Machine-learning estimates, not calculations

When a complex of a Ca dopant on a Ga site and an O dopant on an As site in GaAs is calculated with estimated DFT-HSE06 (remark: shallow levels aren't counted), the transition level above valence band (0/-2) is 1.26 eV. We ran ML-predicted DFT-HSE06 on a complex of a Zr dopant on a Ga site and an interstitial F atom in GaN and found that its binding energy (positive if they attract) (Zr_Ga(+1) + F_i(0) → Zr_Ga–F_i(+1)) is 0.6 eV. We ran ML-estimated DFT-HSE06 on a complex of a S dopant on a Si site and an interstitial Co atom in 4H-SiC (remark: shallow levels aren't counted) and found that its transition level above valence band (+3/+2) is 0.87 eV. We ran estimated DFT-HSE06 on Ag on Ga's site next to Te on P's site in zinc-blende GaP (F-43m) (remark: shallow levels aren't counted) and found that its transition level below conduction band (0/-1) is 1.75 eV.